# Estimates from a network trained on simulations (not first-principles results)

Q: What does ML-r²SCAN give for Al4Cu14Nb2Pd9Rh3 in Pm?
A: The lowest plasma frequency is 2.31 eV.

Q: What does ML-r²SCAN give for Ga4Pd6Sr in P-6m2?
A: The lowest plasma frequency is 3.74 eV.

Q: What does ML-r²SCAN give for InMgPt2Sr in P4/nmm?
A: The lowest plasma frequency is 4.26 eV.

Q: What does ML-r²SCAN give for Al3Au4La3 in Amm2?
A: The lowest plasma frequency is 2.38 eV.

Q: What does ML-r²SCAN give for AlAu4EuIn2 in R3m?
A: The lowest plasma frequency is 3.78 eV.

Q: What does ML-r²SCAN give for PtS3Se2Zr6 in C2/m?
A: The lowest plasma frequency is 2.02 eV.

Task: estimate the ML-r²SCAN result for AuCo2CuDy4 in Immm.
Answer: lowest plasma frequency 2.99 eV

Q: What does ML-r²SCAN give for CsAu3Ti2 in C2/m?
A: The lowest plasma frequency is 1.01 eV.